Estimated by a model fitted to DFT

ML-predicted r²SCAN+rVV10 run on rhombohedral MoS₂ (0001) grown on trigonal SnS₂ (0001) finished: ideal work of separation (W_sep) = 0.27 J/m^2
ML-predicted r²SCAN+rVV10 run on cubic LuS (100) grown on cubic TaC (100) finished: ideal work of separation (W_sep) = 1.4 J/m^2
ML-predicted r²SCAN+rVV10 run on TiSi₂ (111) (C49 structure)–Li (110) interface (remark: this method has passed no lab check, and failed one on pairs that react) finished: separation work = 1.94 J/m^2
ML-predicted r²SCAN+rVV10 run on tetragonal Mo₃B₂ (201) grown on cubic ZnTe (110) (remark: this method failed a lab check: work of separation) finished: ideal work of separation (W_sep) = 1.63 J/m^2
ML-predicted r²SCAN+rVV10 run on Pnnm Zr2Se(100) on P42/mnm TiO2(110) (remark: this method failed a lab check: work of separation) finished: ideal work of separation (W_sep) = 1.21 J/m^2
ML-predicted r²SCAN+rVV10 run on Fm-3m Au(111) on Pm-3m Ti3AlN(111) finished: ideal work of separation (W_sep) = 3.89 J/m^2
ML-predicted r²SCAN+rVV10 run on hexagonal AlB₂ (0001) grown on tetragonal TiAlN₂ (001) [rock salt (100)] finished: ideal work of separation (W_sep) = 2.8 J/m^2
ML-predicted r²SCAN+rVV10 run on P63/mmc NiSb(10-11) on Pca21 PtGeSe(010) (remark: this method failed a lab check: work of separation) finished: ideal work of separation (W_sep) = 1.45 J/m^2